These calculated values have been blurred a little, so none is exact

compound & space group & case & method & remark & result \\
\hline
wurtzite GaN & P63mc & As on N's site next to Cd on Ga's site & approximate HSE06 & As_N–Cd_Ga can rearrange into a lower defect & complex binding energy (As$_{N}$ (q = 0) + Cd$_{Ga}$ (q = 0) -> (As$_{N}$–Cd$_{Ga}$) (q = 0), positive means attraction) 1.09 eV \\
monoclinic HfO2 & P21/c & vacancy of Hf next to interstitial H & approximate HSE06 & the host may rearrange around v_Hf–H_i(-5); v_Hf–H_i(-5) may not be converged & transition level ε(3-/5-) measured from the VBM 5.24 eV \\
Al$_{2}$O$_{3}$ & C2/m & diffusion of the Sc$_{Al}$-V$_{Al}$ complex, θ-phase, q = -3 & approximate r2SCAN & - & migration barrier along [0 1 0] 2.64 eV \\
4H-SiC & P63mc & Si on C's site next to Ti on Si's site & approximate HSE06 & - & complex binding energy (Si$_{C}$ (q = +1) + Ti$_{Si}$ (q = 0) + 2 h⁺ -> (Si$_{C}$–Ti$_{Si}$) (q = +3), positive means attraction) 1.29 eV \\
AlN & - & pair made of N-site S and the N self-interstitial & approximate HSE06 & S_N–N_i(+4) has rearranged away from the named sites; S_N–N_i(+4) may not be converged & complex binding energy (S$_{N}$ (q = +1) + N$_{i}$ (q = +3) -> (S$_{N}$–N$_{i}$) (q = +4), positive means attraction) -0.73 eV \\
diamond cubic Si & Fd-3m & interstitial F next to interstitial F & approximate HSE06 & - & complex binding energy (E$_{F}$ at the VBM, positive means attraction) -0.37 eV \\
β-Ga2O3 & C2/m & C on O's site next to a vacancy of O & approximate HSE06 & - & complex binding energy (neutral pair from neutral constituents, positive means attraction) 0.46 eV \\